Machine-learning estimates, not calculations

We ran estimated HSE06 on F on O's site next to interstitial Fe in bixbyite In2O3 (remark: shallow levels aren't counted) and found that its +3/+2 thermodynamic level below the CBM is 1.11 eV.

When sodium replacing a zirconium atom paired with a hafnium vacancy in Hf0.5Zr0.5O2 in hafnia's polar orthorhombic form, with Hf and Zr in alternate (001) planes is calculated with estimated HSE06 (remark: shallow levels aren't counted), the energy of the -1/-2 transition below the conduction band bottom is 3.91 eV.

We ran surrogate HSE06 on the Mn_Si-Sn_Hf pair in zircon-type HfSiO4 (remark: shallow levels aren't counted) and found that its E_C − ε(+1/0) is 5.45 eV.

We ran ML-predicted HSE on a defect pair of a tin dopant on a gallium site and a vanadium interstitial in β-Ga2O3 (remark: shallow levels aren't counted) and found that its (2+/+) double donor level below the conduction band is 0.66 eV.

When Ca on the Zn site paired with Cd replacing a Zn atom in zincite (ZnO) is calculated with ML-HSE06 (remark: shallow levels aren't counted), the E_C − ε(+1/0) is 2.19 eV.

We ran ML-predicted HSE06 on the nearest-neighbour pair of a single C atom replacing Mo and the K-on-Mo substitution in 2H-MoS2 in P63/mmc (remark: shallow levels aren't counted) and found that its transition level below conduction band (-1/-2) is 0.57 eV.

When substitutional Te on the O site paired with C at a site normally held by O at nearest-neighbour distance in alpha-quartz SiO2 is calculated with ML-predicted HSE06 (remark: shallow levels aren't counted), the E_C − ε(0/-1) is 2.51 eV.

When In on Al's site next to O on N's site in w-AlN is calculated with ML-predicted HSE06 (remark: shallow levels aren't counted), the +1/-1 level below the conduction band minimum is 0.99 eV.